These calculated values have been blurred a little, so none is exact

formula & symmetry & case & functional & remark & result \\
\hline
cubic Sc2O3 & - & nitrogen at an oxygen site paired with a missing oxygen atom & approximate HSE06 & N_O–v_O(+6) may not be converged & fixed-charge binding energy for N_O(+4) + v_O(+2) → N_O–v_O(+6) -1.42 eV \\
MgO & Fm-3m & +2 state of diffusing Pt interstitials, rock-salt & approximate HSE06 & - & energy barrier for diffusion (excluding formation) (in all three dimensions) 0.58 eV \\
4H-SiC & P63mc & Cl_C-N_i pair & approximate HSE06 & N_i can rearrange into a lower defect & charge-conserving binding energy for Cl_C(+1) + N_i(-1) → Cl_C–N_i(0) 3.14 eV \\
hexagonal La2O3 & - & Y occupying one La site adjacent to the Si-on-La substitution & approximate HSE06 & Si_La–Y_La(-1) has rearranged away from the named sites; the host may rearrange around Si_La–Y_La(-1) & location of ε(+1/-1) above the valence band edge 5.28 eV \\
SiGe, ordered as zinc blende (the real alloy is random) & - & Sn at a Ge site paired with a H atom at an interstitial site & approximate HSE06 & Sn_Ge(0) can rearrange into a lower defect & binding energy of the complex formed via Sn_Ge(0) + H_i(-1) → Sn_Ge–H_i(-1) -0.11 eV \\
hexagonal GaN & - & Cd_Ga substitution next to an iron atom occupying a gallium site & approximate HSE06 & - & +1/0 thermodynamic level (from VBM) -0.04 eV \\
theta-Al2O3 & - & complex of F on the O sublattice and the Hf_Al substitutional defect at nearest-neighbour separation & approximate HSE06 & - & 0/-1 level, VBM-referenced 5.45 eV \\
bcc Ta & - & In_Ta + V_Ta complex & approximate r2SCAN & - & migration enthalpy (in all three dimensions) 1.14 eV \\
argutite (GeO2) & - & F on O's site next to interstitial H & approximate HSE06 & at or just beyond a band edge in HSE06 & ε(+2/0) above the valence band maximum 3.54 eV \\
wurtzite AlN & - & B on Al's site next to Si on Al's site & approximate HSE06 & - & energy of the 0/-1 transition above the valence band top 5.63 eV \\
β-Si3N4 & - & O on the N sublattice in the first coordination shell of a single O atom replacing N & approximate HSE06 & the host may rearrange around O_N(0) & binding energy, neutral complex from neutral partners 1.97 eV \\
wurtzite ZnO & - & Cl on O's site next to Mg on Zn's site & approximate HSE06 & - & binding energy (Fermi level at the valence band's top) -0.2 eV \\
Hf0.5Zr0.5O2 in hafnia's polar orthorhombic form, with Hf and Zr in alternate (001) planes & - & complex of an empty Hf lattice site and a single O vacancy at nearest-neighbour separation & approximate HSE06 & - & -2/-3 thermodynamic level (from VBM) 4.95 eV \\
Ge & Fd-3m & interstitial Mo [+1], diamond-cubic, unpaired electrons: 1 & approximate HSE06 & The search reached its limit of time before it had tried every likely hop, so a lower path is likelier than usual; The program warned of excitonic_instability at the lowest form or on the highest hop, so an electronic state may not be the lowest; If the spin changes on the way, to 3 unpaired electrons, the barrier in r2SCAN could be as low as 0.68 eV; If the spin changes on the way, to 5 unpaired electrons, the barrier in r2SCAN in the smaller cell could be as low as 0.83 eV & energy barrier for diffusion (excluding formation) (in all three dimensions) 0.83 eV \\
bixbyite Y2O3 & - & Hf_Y substitutional defect next to O at an interstitial site & approximate HSE06 & - & binding energy (positive if they attract) (between neutral defects) 2.68 eV \\
monoclinic ZrO2 & - & extra O atom between lattice sites and Hf on the Zr sublattice on neighbouring sites & approximate HSE06 & - & neutral-state association energy -0.63 eV \\
low quartz (SiO2) & - & vacancy of Si next to interstitial Li & approximate HSE06 & the host may rearrange around v_Si–Li_i(0); the host may rearrange around v_Si–Li_i(-1) & 0/-1 transition level relative to the CBM (downward) 5.11 eV \\
YF3 & Pnma & migration of interstitial Al, orthorhombic, charge +1 & approximate r2SCAN & - & kinetic barrier to long-range diffusion (along [0 1 0]) 0.3 eV \\
beta-Ga2O3 & - & complex of the S-on-O substitution and substitutional Li on the Ga site at nearest-neighbour separation & approximate HSE06 & - & binding energy of the pair in charge state 0 2.43 eV \\
C & Fd-3m & nearest-neighbour configuration of substitutional Ge on the C site and B substituting for C & approximate HSE06 & - & binding energy for all-neutral constituents 0.97 eV \\
ferroelectric orthorhombic HfO2 & - & substitutional silicon on the hafnium sublattice beside scandium substituting for hafnium & approximate HSE06 & the host may rearrange around Sc_Hf–Si_Hf(+1) & thermodynamic charge transition level (+1/0) from the valence band 0.27 eV \\
h-BN & - & complex of substitutional B on the N site and one B atom in place of a host N atom at nearest-neighbour separation & approximate HSE06 & B_N(+1) may not be converged & pair binding energy (B_N(0) + B_N(+1) → B_N–B_N(+1)) 3.59 eV \\
GaAs & F-43m & interstitial Zr diffusion, zinc-blende, charge +1, unpaired electrons: 3 & approximate r2SCAN & If the spin changes on the way, to 1 unpaired electrons, the barrier in r2SCAN could be as low as 1.26 eV & kinetic barrier to long-range diffusion (in all three dimensions) 1.92 eV \\
LiTaO3 & R3c & migration of interstitial Zn, rhombohedral, charge +2 & approximate r2SCAN & - & hopping barrier for long-range diffusion (within the (0 0 1) plane) 1.78 eV \\